Formula, Symmetry, Case, Method, Phonon thermal conductivity of the isotopically pure crystal [W/m-K]
potassium sodium chromium fluoride (K2NaCrF6), "R-3m, rhombohedral", temp. 300 K, ML-r2SCAN+U, 1.17